Surrogate-model predictions

4H-SiC, P occupying one C site with one K atom in an interstitial position as its nearest neighbour / ML-estimated HSE06 (remark: shallow levels aren't counted) / +2/0 ionization level above the VBM 2.97 eV
quartz (SiO2) in P3221, H_i interstitial beside the O vacancy / estimated HSE06 / binding energy (positive if they attract) (Fermi level at the valence band's top) -1.32 eV
monoclinic HfO2, nearest-neighbor pair of a Na atom occupying a Hf site and Ba at a Hf site / ML-HSE06 / energy gain upon Ba_Hf(-2) + Na_Hf(-3) → Ba_Hf–Na_Hf(-5) -0.73 eV
wurtzite GaN, Hf replacing a Ga atom beside Cl substituting for N / surrogate HSE06 / binding energy (Fermi level at mid-gap) -1.14 eV